| Compound | Symmetry | Functional | Real part of the dielectric function at 633 nm |
|---|---|---|---|
| Hf3La3GaSb2 | P-62m | ML-r2SCAN | 3 |